Predictions of a model fitted to DFT for known or invented materials

## a-SiO2–MgO–Sc2O3 (64.6 mol% SiO2, 31.2 mol% MgO, 4.2 mol% Sc2O3)
ML-r2SCAN results
remark: a learned potential made the glass
energy of formation: -2.98 eV per atom

## a-As61Se24Ge9Te6
ML-r²SCAN+D3 results
remark: a learned potential made the glass
energy of formation: 0.05 eV per atom